# ML estimates for materials that may not exist (not simulated directly)

RhPdCu3 (Cm, no. 8) by ML-revTPSS -> predicted VBM–CBM gap 0.0 eV
interface between largely disordered BeHf and a-HfSiO4, with 7 O/nm² at the interface by ML-r2SCAN (remark: a learned potential made the glass; this method failed a lab check) -> Φ_m,eff 3.8 eV
PbMg2Cl6(20-21) slab (P-31m, no. 162) by ML-r2SCAN+U+rVV10 -> E_surf 0.3 J m⁻²
amorphous Ga0.45Ta0.28Ti0.27O1.915 by ML-r2SCAN (remark: a learned potential made the glass) -> formation energy per atom -2.7 eV per atom
AgAlS2 (R3c, no. 161) by ML-HSE06 -> ion-clamped dielectric constant 5.6
Al4Ni3Mo6C4 (P4/mcc) by ML-r2SCAN -> plasma frequency ω_p 2.5 eV
RbLiO2(011) slab (Pmc21, no. 26), from the bulk band edges by ML-r2SCAN -> ionization potential 2.7 eV
film of tetragonal NbAs (001) on tetragonal Ba2ZnN2 (001) by ML-r2SCAN+rVV10 with HSE06 band edges (remark: this method failed a lab check) -> barrier height Φ_Bn 0.2 eV
LiInSiO4 (Imma, no. 74) by ML-r2SCAN+U -> bulk modulus B_0 146 GPa
LaGaO3/La0.5Bi0.5Al0.25Lu0.75O3 heterojunction, coherently strained to (001)-oriented BaSnO3 by an ML model of a dielectric-dependent hybrid + SOC (remark: this method failed a lab check) -> valence band offset ΔE_v (positive if lower in La0.5Bi0.5Al0.25Lu0.75O3) -0.8 eV
monolayer arsenene on Ru(11-20) by ML-r2SCAN+rVV10 -> work of separation without relaxation 4.7 J m⁻²
YBeZn12Pd8Au2(11-20) slab (R3m, no. 160) by ML-PBEsol -> workfunction 4.5 eV